Rough figures, taken from calculations and perturbed at random.

For InN(11-20) deposited on Ba2CaWO6(001), the conduction offset (film less substrate) expected from approximate r2SCAN+rVV10 with HSE06 band edges is -1.51 eV.
Using approximate HSE06, we find that the transition level below conduction band (0/-1) for the complex formed by N substituting for O and Al substituting for Ga (N_O–Al_Ga) in β-Ga2O3 is 1.8 eV.
Applied to the complex formed by a H interstitial defect and S substituting for O (H_i–S_O) in alpha-quartz SiO2 (P3221), approximate HSE06 gives the metastable transition level above valence band (0/-1) as 4.4 eV.
The entry for In0.25Ga0.75As on GaAs(001) with F incorporated interstitially at the interface (1.56 x 10^14 cm^-2) records the approximate HSE06 segregation energy (from the interior of GaAs) as about -0.21 eV.
For Sc2Se3(001) on cubic ZnS(110), we find the approximate r2SCAN+rVV10 work of separation to be 0.85 J/m².
Property: electron barrier from the lower sheet into the upper; system: WSeTe/WSSe bilayer; approximate r2SCAN+rVV10 with HSE06 band edges value: -0.03 eV.
In the case of Mo0.25W0.75S2 on ZrSeS (remark: this method failed a lab check: barrier for holes), the hole barrier from the lower sheet into the upper from approximate r2SCAN+rVV10 with HSE06 band edges is -0.47 eV.
Q: What is the approximate HSE06 transition level below conduction band (+1/0) for the complex formed by O substituting for F and Na substituting for Ca (O_F–Na_Ca) in fluorite CaF2 (remark: the host may rearrange around Na_Ca–O_F(+1); the host may rearrange around Na_Ca–O_F(0))? A: 7.4 eV.
The entry for the complex formed by Ga substituting for Al and C substituting for O (Ga_Al–C_O) in alpha-Al2O3 (R-3c) (remark: C_O–Ga_Al(+4) may not be converged; C_O(+4) may not be converged) records the approximate PBE0 binding energy (positive if they attract) (C_O(+4) + Ga_Al(0) → C_O–Ga_Al(+4)) as about 0.4 eV.
The approximate r2SCAN prediction for the shift of the band offsets (Ge less Si) of O in an interfacial interstitial site of the Ge-on-Si(111) heterostructure (1.95 x 10^14 cm^-2) is about -0.03 eV.
